Machine-learning estimates, not calculations

Compound & Method & Remark & Result \\
\hline
β-Ba$_{2}$TiO$_{4}$ (10$\bar{1}$)/orthorhombic LaGaO$_{3}$ (100) stack & ML-estimated r2SCAN+rVV10 & - & work of interfacial separation 1.57 J/m² \\
Nb (110) coating on TiSi$_{2}$ (001) (C49 type) & ML-estimated r2SCAN+rVV10 & this method has passed no lab check, and failed one on pairs that react & work of separation (WoS) 4.22 J/m² \\
TiAl (101) coating on TiSi$_{2}$ (010) (C49 type) & ML-estimated r2SCAN+rVV10 & this method has passed no lab check, and failed one on pairs that react & work of separation (WoS) 3.69 J/m² \\
hexagonal YCu$_{5}$ (0001)/C15 ScNi$_{2}$ (111) stack & ML-estimated r2SCAN+rVV10 & - & work of interfacial separation 4.23 J/m² \\